Learned estimates of DFT results for known or invented materials (not simulated directly):

Formula & Symmetry & System & Method & Remark & Result \\
\hline
a-B$_{0.57}$Al$_{0.3}$La$_{0.13}$O$_{1.5}$ & - & - & ML-r2SCAN+rVV10 & a learned potential made the glass & energy of formation -2.9 eV per atom \\
ZnBeSi2N4 & I-4 & Li on Zn's site & ML-HSE06 & further charges may be stable & (0/-) thermodynamic transition level above the valence band edge 0.7 eV \\
LaCeO2Cl2 & P4mm & - & ML-r2SCAN+U & - & effective mass (holes) 29 m₀ \\
Mg$_4$S$_5$Cl$_6$ & P-1 & - & ML-r2SCAN & - & K$_0$ 15 GPa \\
Rb$_2$Mg$_2$O$_3$ & C2/m & - & ML-r2SCAN & - & static k value 9 \\
CoSnS & P213 & neutral S vacancy, S-rich & ML-r2SCAN & - & formation energy E$_f$ 2.5 eV \\
Pa$_3$AsN$_4$ & Cmcm & (011) face, from the bulk band edges & ML-HSE06 & - & VBM depth below vacuum 4.6 eV \\
C$_8$H$_5$CuN$_2$O$_2$ & P2$_1$/c & - & ML-r2SCAN+rVV10 & - & electron effective mass m* 4 m₀ \\